VC10N2H8F3 (I222)
functional: ML-r2SCAN+rVV10 shifted to the HSE06 gap
ideal solar cell efficiency for a 0.5 μm thick absorber with direct absorption only: 6.8 %

SnNiCuNaO4 (P2/m)
functional: ML-r2SCAN shifted to the HSE06 gap
ideal solar cell efficiency for a 0.5 μm thick absorber with direct absorption only: 5.4 %

Er7FeCl12 (erbium iron chloride) (R-3)
functional: ML-r2SCAN+rVV10 shifted to the HSE06 gap
ideal solar cell efficiency for a 0.5 μm thick absorber with direct absorption only: 14.8 %

TlMnNpS3 (thallium manganese neptunium sulfide) (Cmcm)
functional: ML-r2SCAN shifted to the HSE06 gap
ideal solar cell efficiency for a 0.5 μm thick absorber with direct absorption only: 15.3 %

Cs2Pb2O3 (I213)
functional: ML-r2SCAN shifted to the HSE06 gap + spin-orbit coupling
ideal solar cell efficiency for a 0.5 μm thick absorber with direct absorption only: 19.0 %

RbCuBeTe2 (Cmme)
functional: ML-r2SCAN+rVV10 shifted to the HSE06 gap
ideal solar cell efficiency for a 0.5 μm thick absorber with direct absorption only: 7.9 %

Ca2GeS4 (P21)
functional: ML-r2SCAN shifted to the HSE06 gap + spin-orbit coupling
ideal solar cell efficiency for a 0.5 μm thick absorber with direct absorption only: 1.1 %

CsCaYCl6 (P21)
functional: ML-r2SCAN+rVV10 shifted to the HSE06 gap
ideal solar cell efficiency for a 0.5 μm thick absorber with direct absorption only: 0.0 %

CaLaAsSe (R-3m)
functional: ML-r2SCAN+rVV10 shifted to the HSE06 gap
ideal solar cell efficiency for a 0.5 μm thick absorber with direct absorption only: 18.4 %

C15H15NAu2 (P-1)
functional: ML-r2SCAN+rVV10 shifted to the HSE06 gap
ideal solar cell efficiency for a 0.5 μm thick absorber with direct absorption only: 0.8 %

KAsS2 (Pmmn)
functional: ML-r2SCAN shifted to the HSE06 gap
ideal solar cell efficiency for a 0.5 μm thick absorber with direct absorption only: 15.1 %

C10H18AgN3O6 (P-1)
functional: ML-r2SCAN+rVV10 shifted to the HSE06 gap
ideal solar cell efficiency for a 0.5 μm thick absorber with direct absorption only: 0.0 %

MgCaAsBr (R-3m)
functional: ML-r2SCAN+rVV10 shifted to the HSE06 gap
ideal solar cell efficiency for a 0.5 μm thick absorber with direct absorption only: 2.2 %

BiV3O9 (bismuth vanadium oxide) (P21/m)
functional: ML-r2SCAN shifted to the HSE06 gap
ideal solar cell efficiency for a 0.5 μm thick absorber with direct absorption only: 1.3 %

Ca5Si2N6 (C2/c)
functional: ML-r2SCAN shifted to the HSE06 gap
ideal solar cell efficiency for a 0.5 μm thick absorber with direct absorption only: 0.6 %

C6H20N3O8P (P21)
functional: ML-r2SCAN+rVV10 shifted to the HSE06 gap
ideal solar cell efficiency for a 0.5 μm thick absorber with direct absorption only: 0.0 %